# Machine-learning estimates for materials that may not exist (not calculations)

When hexagonal Ca₃(BO₃)P (P6₃/mmc, hexagonal) is calculated with ML-r²SCAN, the electronic contribution to the dielectric constant is 4.5.

When monoclinic C₁₈H₁₈O₅ (C2, monoclinic) is calculated with ML-r²SCAN, the electronic contribution to the dielectric constant is 2.7.